Estimates, from a fitted model

# ML-estimated refractive index n
PrZnSbS, 3.69
Sn5S2I6, 3.19
RbAsH3O3F, 1.52
CsTeI3, 2.86
Na3LaSiSeO7, 1.68
BaMgGe2O6, 1.76
HAg(CN)2, 1.77
Rb2Sr(CO3)2, 1.58